{"compound": "Sn2InCr9", "space_group": "P-3c1, No. 165", "system": "(10-10)-oriented surface", "method": "ML-DFT (PBEsol)", "surface formation energy [J m⁻²]": 1.90}
{"compound": "Ga2Ti4Hf3N5", "space_group": "I4/m, No. 87", "system": "(310)-oriented surface", "method": "ML-DFT (PBEsol)", "surface formation energy [J m⁻²]": 1.81}
{"compound": "CaLa3", "space_group": "R-3m", "system": "(01-12) surface", "method": "ML-DFT (r2SCAN)", "surface formation energy [J m⁻²]": 0.66}
{"compound": "Sb8S", "space_group": "C2/c, No. 15", "system": "(130)-oriented surface", "method": "ML-r2SCAN+D4", "surface formation energy [J m⁻²]": 0.30}